Surrogate-model predictions (not simulated directly).

With ML-r2SCAN with HSE06 band edges, we obtain for a nitrogen dopant on a sulfur site (NS) in monoclinic ordered AgAlTe$_{0.5}$S$_{1.5}$ in C2, no. 5 (remark: further charges may be stable) a (0/1-) CTL above the VBM of 0.50 eV.
With ML-r2SCAN+rVV10, we obtain for tetragonal K1 P1 Pd1 S4 in P4$_2$/mnm, no. 136 an estimated E$_{gap}$ of 1.72 eV.